CaPd2Cd in Cm | ML-r2SCAN | bulk modulus B_0 79 GPa
MoCrAlB₂ in Cmcm, #63 | ML-r2SCAN | formation energy from the elements -0.4 eV per atom
a-Ti₈₄Si₁₆ | ML-r2SCAN (remark: a learned potential made the glass; the modulus is about 15% above a fully relaxed glass's) | Young's modulus E 117 GPa
Bi2RhS4Cl in C2/m, (31-1) surface, from the bulk band edges | ML-HSE06 | valence band maximum below the vacuum level 6.1 eV